# Approximate values from a learned model for possibly hypothetical materials

We ran ML-r²SCAN on amorphous SiO2/HfO2 with a mixed-oxide dipole layer (75% Dy, 25% Ag) (remark: a learned potential made the glass; this method failed a lab check; the HfO2 is largely crystalline) and found that its threshold voltage shift ΔV_th is -0.685 V.
We ran ML-r²SCAN on amorphous SiO2/HfO2 with a mixed-oxide dipole layer (50% Mg, 50% Sr) (remark: a learned potential made the glass; this method failed a lab check; the HfO2 is largely crystalline) and found that its threshold voltage shift ΔV_th is -0.820 V.